Task: estimate the ML-DFT (r2SCAN) result for the Si(110)–CuS2 interface.
Answer: interfacial energy per unit area (γ_int) -0.37 J/m^2

Task: estimate the ML-DFT (r2SCAN) result for the (010) surface of BaPbAl4O8 (Pmn21).
Answer: IP 5.66 eV

Q: What does ML-r²SCAN+U+rVV10 give for CsSnVBr6 (P312)?
A: The mh* is 3.9 m_0.

Task: estimate the ML-r²SCAN+rVV10 result for PbSiO3 (C2/c).
Answer: E_f -2.41 eV per atom

Task: estimate the ML model of a dielectric-dependent hybrid with spin–orbit coupling result for the KNbO3/Ca0.5Sr0.5ZrO3 heterojunction on BaSn0.5Ti0.5O3(001) (remark: this method failed a lab check).
Answer: valence band offset ΔEv (positive if lower in the second layer) 0.64 eV

Task: estimate the ML-r²SCAN+rVV10 with HSE06 band edges result for the Al(111)/single-layer TiS3 junction (remark: this method failed a lab check).
Answer: barrier height ΦBn 0.16 eV

Q: What does ML-r²SCAN+rVV10 with HSE06 band edges give for Os(0001) on Mg-ended KMgF3(001) (cubic perovskite structure)?
A: The barrier height ΦBn is 5.12 eV.

Task: estimate the ML-r²SCAN+rVV10 result for ordered Cs0.5Rb0.5SnP (F222).
Answer: estimated bandgap energy 1.21 eV